Neural-network predictions for possibly hypothetical materials.

When a B1 MgO (100)/monoclinic Ba$_{3}$As$_{14}$ (010) stack is calculated with ML-r²SCAN+rVV10 (remark: this method failed a lab check), the work of separation per unit area is 0.25 J/m^2.

We ran ML-r²SCAN+rVV10 on Fd-3m ZnRh2O4(100) on Fm-3m NdTe(100) (remark: this method failed a lab check) and found that its work of separation per unit area is 3.55 J/m^2.

We ran ML-r²SCAN+rVV10 on a rhombohedral NiS (02-21)/tetragonal Ba$_{2}$CaWO$_{6}$ (101) stack (remark: this method failed a lab check) and found that its work of separation per unit area is 0.87 J/m^2.

We ran ML-r²SCAN+rVV10 on Fd-3m Gd2Ti2O7(110) on I41/a NbO2(100) (remark: this method failed a lab check) and found that its work of separation per unit area is 1.23 J/m^2.

When a hexagonal Ru (10-10)/monoclinic Ta$_{2}$O$_{5}$ (110) stack is calculated with ML-r²SCAN+rVV10 (remark: this method failed a lab check), the work of separation per unit area is 1.70 J/m^2.

When a M'-type GdTaO$_{4}$ (11-1)/cubic AlAs (110) stack is calculated with ML-r²SCAN+rVV10 (remark: this method failed a lab check), the work of separation per unit area is 0.93 J/m^2.

When Pnma NiSi(001) on C2/c Y2SiO5(20-1) is calculated with ML-r²SCAN+rVV10 (remark: this method failed a lab check), the work of separation per unit area is 1.48 J/m^2.

We ran ML-r²SCAN+rVV10 on an orthorhombic CaTiO$_{3}$ (010)/cubic GeTe (110) stack (remark: this method failed a lab check) and found that its work of separation per unit area is 0.55 J/m^2.

We ran ML-r²SCAN+rVV10 on an orthorhombic IrGe (011)/tetragonal PbTiO$_{3}$ (100) stack (remark: this method failed a lab check) and found that its work of separation per unit area is 1.13 J/m^2.

When a hexagonal Cr$_{2}$AlC (0001)/hexagonal MoSe$_{2}$ (0001) stack is calculated with ML-r²SCAN+rVV10 (remark: this method failed a lab check), the work of separation per unit area is 1.75 J/m^2.

When I4/mcm V5Si3(110) on P63/mmc MoSe2(0001) is calculated with ML-r²SCAN+rVV10 (remark: this method failed a lab check), the work of separation per unit area is 1.36 J/m^2.

We ran ML-r²SCAN+rVV10 on an orthorhombic BaZnOS (010)/monoclinic ZrO$_{2}$ (11-1) stack (remark: this method failed a lab check) and found that its work of separation per unit area is 0.68 J/m^2.